Zr2(PO4)2(SeO4) in Cc; ML-r²SCAN; mean electron mass 3.2 m_e
ZnHfTe in P4/nmm; ML-r2SCAN+rVV10; predicted band gap 0.00 eV
Mg2CdSn2O5 in Cmcm; ML-r2SCAN+rVV10; mean lattice thermal conductivity with one isotope of each element at 300 K by the Boltzmann equation in r2SCAN 5.4 W/(m K)
NbOCl in R3m; ML-r2SCAN+rVV10; predicted band gap 0.83 eV